Surrogate-model predictions

Calculations on Ca in place of one La atom paired with a Li atom occupying an Al site in rhombohedral LaAlO3 in R-3c with surrogate HSE06 yield a neutral binding energy of 0.77 eV.